All results below come from a machine-learned surrogate that estimates what the named method would give; none is a calculation or measurement. Some random noise has been added.

Estimated pair binding energy (neutral charge states, negative if unbound) for a pair of adjacent defects in germanium comprising one Na atom in place of a host Ge atom and an extra Co atom between lattice sites (ML-estimated HSE06): 2.1 eV.
Question: For an extra Ti atom between lattice sites and one Mo atom in place of a host Ge atom on neighbouring sites in germanium, what is the pairing energy (isolated neutral defects minus neutral pair, positive if bound) in ML-estimated HSE06? Answer: 2.27 eV.
The predicted interstitial binding energy (relative to the existing neutral cluster and a distant neutral interstitial, positive if bound) for the vacancy-centred CV cluster in germanium after capturing one Ru atom in an interstitial position, using ML-estimated HSE06, is about 4.5 eV.
For the 1NN complex of Se on the Si sublattice with the vanadium interstitial in SiGe (F-43m), the binding energy (energy released when two neutral defects form a neutral pair) expected from ML-estimated HSE06 is 0.9 eV.
With ML-estimated HSE06, the total binding energy (fully separated minus clustered, neutral charge states throughout) for the vacancy-centred N2AlV cluster in Si (Fd-3m) is about 5.95 eV.
For a dopant-vacancy complex of composition BSb3V in silicon, ML-estimated HSE06 gives the vacancy-dopant cluster binding energy (amount by which the neutral cluster lies below all its isolated neutral parts) as about 5.9 eV.
Note on Zr occupying one Si site directly beside Ge on a host lattice site in silicon: binding energy (drop in energy from two distant neutral defects to one neutral pair) with ML-estimated HSE06 is 0.4 eV.
The short answer is that the ML-estimated HSE06 binding energy (cost of moving the two defects far apart, all species neutral) for the Ru-on-Ge substitution directly beside Ru on the Si sublattice in SiGe is 0.29 eV.
With the ML-estimated HSE06 functional, the capture energy (drop in energy on adding one neutral interstitial to the neutral cluster) for the complex formed when a single Ta interstitial joins a complex of one vacancy and three N on adjoining lattice sites in Ge works out to 5.08 eV.
ML-estimated HSE06 predicts the neutral complex binding energy for Sb on the Ge sublattice next to one Y atom in place of a host Si atom in SiGe, ordered as zinc blende (the real alloy is random) to be 2.3 eV.
